Estimated by a model fitted to DFT

| formula | case | theory | remark | transition level above valence band (+3/+2) [eV] |
|---|---|---|---|---|
| θ-aluminum(III) oxide | phosphorus-molybdenum pair (P_Al–Mo_Al) | ML-HSE06 | shallow levels aren't counted | 2.73 |